Machine-learning estimates, not calculations

compound	space group	case	theory	remark	result
hexagonal La2O3	P-3m1	As on O's site next to K on La's site	surrogate DFT-HSE06	shallow levels aren't counted	transition level above valence band (-2/-3) 3.12 eV
wurtzite zinc(II) oxide	-	complex formed by Ba on the Zn site and interstitial vanadium	estimated DFT-HSE06	shallow levels aren't counted	transition level above valence band (+3/+2) 1.22 eV
wurtzite gallium(III) nitride	P6_3mc, No. 186	Ag_Ga-P_N	estimated DFT-HSE06	shallow levels aren't counted	transition level above valence band (0/-1) 1.3 eV
argutite (germanium oxide)	-	C_Ge-v_Ge	ML-DFT-HSE06	shallow levels aren't counted	transition level above valence band (+2/+1) 0 eV
disilicon dinitride oxide (Si2N2O)	Cmc2_1, No. 36	C_O-Na_Si	ML-predicted DFT-HSE06	shallow levels aren't counted	transition level above valence band (+1/0) 1.45 eV
theta-Al2O3	C2/m	Ge on Al's site next to Zr on Al's site	ML-DFT-HSE06	shallow levels aren't counted	transition level above valence band (0/-1) 5.73 eV
monoclinic hafnium dioxide	P2_1/c, No. 14	La_Hf-v_Hf	estimated DFT-HSE06	shallow levels aren't counted	transition level above valence band (-3/-5) 2.56 eV
4H-SiC	P63mc	B on Si's site next to Pd on Si's site	ML-predicted DFT-HSE06	shallow levels aren't counted	transition level above valence band (-2/-3) 2.85 eV
HfZrO4	Pc	Ca on Zr's site next to Sc on Hf's site, an ordered alloy	ML-DFT-HSE06	shallow levels aren't counted	transition level above valence band (0/-1) 1.01 eV
α-quartz silicon dioxide	-	Ca_Si-Cu_i	ML-predicted DFT-HSE06	shallow levels aren't counted	transition level above valence band (+1/0) 2.42 eV
zircon (ZrSiO4)	-	Al_Si-Sn_Si	ML-DFT-HSE06	shallow levels aren't counted	transition level above valence band (-1/-3) 6 eV
rutile titania	-	complex formed by Mg on the Ti site and interstitial vanadium	ML-DFT-HSE06	shallow levels aren't counted	transition level above valence band (+1/0) 2.08 eV